Approximate values from a learned model for possibly hypothetical materials.

We ran an ML model of a learned potential on amorphous 93SiO₂–7Y₂O₃ (mol%) and found that its density is 2.52 g/cm³. When the junction between β-(In₀.₁₂₅Ga₀.₈₇₅)₂O₃ and β-(Al₀.₇₅In₀.₂₅)₂O₃, (010) orientation, at the in-plane lattice constant of β-Al₀.₇₅Ga₁.₂₅O₃ is calculated with an ML model of a dielectric-dependent hybrid with spin–orbit coupling (remark: this method failed a lab check), the hole barrier from β-In₀.₂₅Ga₁.₇₅O₃ into β-Al₁.₅In₀.₅O₃ is 0.21 eV.